Crystal & Space group & System & Functional & Remark & Result \\
\hline
Ga2 Rb1 Te4 Tl2 & P1, no. 1 & - & ML-HSE06 & - & estimated energy gap 1.34 eV \\
Ca1 O9 Sr6 Y2 & P$\bar{3}$1m, no. 162 & - & ML-r2SCAN+rVV10 & - & modulus of rigidity 70 GPa \\
SrRuSi2 & Cmcm & - & ML-r2SCAN & - & modulus of rigidity 45.1 GPa \\
I4/mmm Ba$_2$PbO$_4$(001) covered by P6$_3$/mmc Re(10$\bar{1}$0) & - & - & ML-r2SCAN+rVV10 & this method failed a lab check & separation work 2.45 J m⁻² \\
In$_{0.9375}$Ga$_{0.0625}$As/Hg$_{0.125}$Zn$_{0.6875}$Cd$_{0.1875}$Se heterostructure (substrate: InP(001)) & - & - & ML-HSE06 + spin-orbit coupling & this method failed a lab check & conduction band offset of the second layer with respect to the first layer 0.42 eV \\
PbGdAg3O4 & P2/c & - & ML-HSE06 & - & estimated energy gap 2.20 eV \\
Mg2 Ra1 Se3 & Cmcm, no. 63 & - & ML-r2SCAN+rVV10 & - & modulus of rigidity 21.6 GPa \\
crystalline Ni3Ru on amorphous Al2O3 with 7 O/nm² between them & - & - & ML-r2SCAN & a learned potential made the glass; this method failed a lab check & eWF 6.19 eV \\
I4/mcm Ba$_3$TiS$_5$(001) covered by P6$_3$/mmc Zr(0001) & - & - & ML-r2SCAN+rVV10 & this method failed a lab check & separation work 1.44 J m⁻² \\
Al$_{0.5625}$Ga$_{0.4375}$Sb/In$_{0.3125}$Al$_{0.6875}$As heterostructure (substrate: InP(001)) & - & - & ML-HSE06 + spin-orbit coupling & this method failed a lab check & conduction band offset of the second layer with respect to the first layer -0.15 eV \\
Ru$_3$Mg/HfO$_2$ gate stack & - & - & ML-r2SCAN & a learned potential made the glass; this method failed a lab check & eWF 3.62 eV \\
Ag2 Hf1 & Fd$\bar{3}$m, no. 227 & - & ML-PBEsol + spin-orbit coupling & - & intrinsic resistivity at 300 K 33.4 μΩ cm \\
TiW2 & P63/mmc & (0001) surface & ML-RPBE & - & E$_{ads}$(O) from RPBE -2.47 eV \\
ZrPdPb & Pnma & - & ML-HSE06 & - & estimated energy gap 0.00 eV \\
Be4 Ir6 La1 & P6/mmm, no. 191 & - & ML-r2SCAN, quasi-harmonic to first order & - & mean linear thermal expansion coefficient at 300 K from r2SCAN 7.2 10⁻⁶/K \\
Sr2La3Cr2Se2O5F3 & P-1 & - & ML-r2SCAN & - & hole effective mass m$_p$* 6.8 m₀ \\